NaLa3Se4 (I4/mmm) by ML-r²SCAN → Young's modulus (Y) 83 GPa
NaFeAlH6 (No. 149) by ML-r²SCAN → E_CB2 − E_CB1 1.28 eV
Tm5Zn4Ni14 (No. 67) by ML-r²SCAN → max. plasma freq. 2.80 eV
Lu3Ga5 (Pnma) by ML-r²SCAN → bare intraband plasma frequency ħω_p 2.74 eV
ScHfPdCu (No. 216) by ML-r²SCAN → imaginary part of the interband dielectric function at 5 eV 11.3
SrPo (strontium polonide) (No. 26) by ML-r²SCAN+rVV10 → estimated min. direct gap 1.87 eV
Ti2Pd9Ni (No. 123) by ML-r²SCAN → imaginary part of the interband dielectric function at 1.25 eV 45.3
Sm2SiO5 (No. 62) by ML-HSE → refractive index 1.86